Estimated by a model fitted to DFT

estimated HSE06 predicts that Li_Mg-Ni_i in magnesium oxide (MgO) has a binding energy of the complex (positive means attraction) for Li_Mg′ + Ni_i^× ⇌ (Li_Mg–Ni_i)′ of 0.4 eV.

estimated HSE06 gives Be on Hf's site next to W on Hf's site in monoclinic HfO2 (P21/c) a binding energy of the complex (positive means attraction) for Be_Hf^× + W_Hf^•• ⇌ (Be_Hf–W_Hf)^•• of 0.54 eV.

estimated HSE06 predicts that Hf_Ga-P_N in gallium nitride (GaN) has a binding energy of the complex (positive means attraction) for E_F at the CBM of -0.22 eV.

ML-HSE06 predicts that Al on Si's site next to interstitial Na in diamond cubic Si (Fd-3m) has a binding energy of the complex (positive means attraction) for neutral defects of 1.71 eV.

ML-predicted HSE06 gives Be_Al-Fe_i in aluminum nitride (AlN) a binding energy of the complex (positive means attraction) for Be_Al^× + Fe_i^•• ⇌ (Be_Al–Fe_i)^•• of 1.87 eV.

ML-HSE06 predicts that Ga_O-Cu_i in C-type yttrium oxide has a binding energy of the complex (positive means attraction) for E_F at midgap of 0.6 eV.

surrogate HSE06 predicts that B on C's site next to Be on C's site in 4H-SiC (P63mc) has a binding energy of the complex (positive means attraction) for neutral defects of 1.21 eV.

ML-estimated HSE06 predicts that Ag_Zn-v_Zn in zinc oxide (ZnO) has a binding energy of the complex (positive means attraction) for neutral defects of 0.8 eV.

ML-estimated HSE06 gives B_Ge-Be_i in germanium (Ge) a binding energy of the complex (positive means attraction) for B_Ge′ + Be_i^× ⇌ (B_Ge–Be_i)′ of 0.42 eV.

ML-estimated HSE06 gives Al_Cu-Na_Cu in cubic cuprous oxide (Cu2O) (Pn-3m, #224) a binding energy of the complex (positive means attraction) for neutral defects of 0.09 eV.

ML-predicted HSE06 predicts that B on In's site next to Sr on In's site in zinc-blende InP (F-43m) has a binding energy of the complex (positive means attraction) for B_In^× + Sr_In′ ⇌ (B_In–Sr_In)′ of 0.34 eV.

ML-HSE06 predicts that S_P-v_P in gallium phosphide (GaP) has a binding energy of the complex (positive means attraction) for neutral defects of 1.83 eV.

ML-HSE06 gives a vacancy of Al next to interstitial Cu in θ-Al2O3 (C2/m) a binding energy of the complex (positive means attraction) for v_Al′′ + Cu_i^•• ⇌ (v_Al–Cu_i)^× of 4.54 eV.

ML-HSE06 gives Si_Se-N_i in 2H-tungsten diselenide a binding energy of the complex (positive means attraction) for Si_Se′ + N_i^• ⇌ (Si_Se–N_i)^× of 1.95 eV.

ML-estimated HSE06 gives Mo_Sn-Sn_i in rutile tin dioxide a binding energy of the complex (positive means attraction) for Mo_Sn^× + Sn_i^•• + e⁻ ⇌ (Mo_Sn–Sn_i)^• of 1.4 eV.

ML-estimated HSE06 gives C_La-v_La in hexagonal lanthanum oxide (P-3m1, #164) a binding energy of the complex (positive means attraction) for E_F at midgap of 0.92 eV.

ML-predicted HSE06 gives B_Sc-Zn_Sc in cubic scandium oxide (Ia-3, #206) a binding energy of the complex (positive means attraction) for B_Sc^• + Zn_Sc^• ⇌ (B_Sc–Zn_Sc)^•• of 0.72 eV.

surrogate HSE06 gives P_O-Zr_Ga in beta-gallium oxide (C2/m, #12) a binding energy of the complex (positive means attraction) for neutral defects of 1.68 eV.

ML-HSE06 predicts that v_Te-Cu_i in zinc telluride (ZnTe) has a binding energy of the complex (positive means attraction) for E_F at the CBM of 0.95 eV.

ML-estimated HSE06 predicts that B on C's site next to W on C's site in C (Fd-3m) has a binding energy of the complex (positive means attraction) for neutral defects of 5.15 eV.

estimated HSE06 gives B on Ga's site next to interstitial Na in InGaZnO4 (P2/m) (an ordered alloy) a binding energy of the complex (positive means attraction) for E_F at the CBM of 0.36 eV.

ML-estimated HSE06 predicts that In_Hf-W_Hf in monoclinic ordered Hf0.5Zr0.5O2 (Pc, #7) (an ordered alloy) has a binding energy of the complex (positive means attraction) for In_Hf′ + W_Hf^× ⇌ (In_Hf–W_Hf)′ of 0.04 eV.

estimated HSE06 predicts that N_O-Zn_Si in quartz (silica) (P3221, #154) has a binding energy of the complex (positive means attraction) for N_O^× + Zn_Si′′ ⇌ (N_O–Zn_Si)′′ of 0.02 eV.

ML-predicted HSE06 predicts that Mo on In's site next to Ti on In's site in bixbyite In2O3 (Ia-3) has a binding energy of the complex (positive means attraction) for E_F at midgap of -0.76 eV.

ML-predicted HSE06 predicts that C_S-Ca_Mo in 2H-molybdenum disulfide (P63/mmc, #194) has a binding energy of the complex (positive means attraction) for C_S^× + Ca_Mo^× ⇌ (C_S–Ca_Mo)^× of 1.43 eV.

surrogate HSE06 predicts that Ga_N-N_O in sinoite (disilicon dinitride oxide) has a binding energy of the complex (positive means attraction) for Ga_N′′ + N_O′ ⇌ (Ga_N–N_O)′′′ of -0.97 eV.

ML-estimated HSE06 predicts that Hf_Ga-Mn_Ga in gallium arsenide (GaAs) has a binding energy of the complex (positive means attraction) for Hf_Ga^• + Mn_Ga′ ⇌ (Hf_Ga–Mn_Ga)^× of 0.39 eV.

ML-HSE06 gives Sc_Zr-Sr_Zr in zircon-type ZrSiO4 a binding energy of the complex (positive means attraction) for Sc_Zr′ + Sr_Zr′′ ⇌ (Sc_Zr–Sr_Zr)′′′ of -0.54 eV.

ML-estimated HSE06 predicts that Ba_Ge-F_O in tetragonal germanium dioxide has a binding energy of the complex (positive means attraction) for Ba_Ge′ + F_O^• ⇌ (Ba_Ge–F_O)^× of 1.43 eV.

ML-HSE06 gives As_O-Ge_Sr in tetragonal strontium titanate (I4/mcm, #140) a binding energy of the complex (positive means attraction) for As_O^••••• + Ge_Sr^•• ⇌ (As_O–Ge_Sr)^••••••• of 0.81 eV.

ML-estimated HSE06 predicts that Ge_Zr-C_i in monoclinic zirconia has a binding energy of the complex (positive means attraction) for Ge_Zr^× + C_i^•••• ⇌ (Ge_Zr–C_i)^•••• of 1.13 eV.

ML-estimated HSE06 predicts that a Zn-for-B substitution paired with a Be-for-B substitution in h-boron nitride (P6_3/mmc, no. 194) has a binding energy of the complex (positive means attraction) for Be_B′ + Zn_B^× ⇌ (Be_B–Zn_B)′ of 0.46 eV.